Output of a DFT surrogate for real and hypothetical materials (not first-principles results).

We ran ML-r2SCAN+rVV10 on Ni (111) bonded to rhombohedral trifluoride-structured AlF3 (01−12) (remark: this method failed a lab check) and found that its separation work is 0.44 J/m^2.

We ran ML-r2SCAN+rVV10 on Pd (001) bonded to β-NaFeO2-structured MgSiN2 (010) (remark: this method failed a lab check) and found that its separation work is 2.07 J/m^2.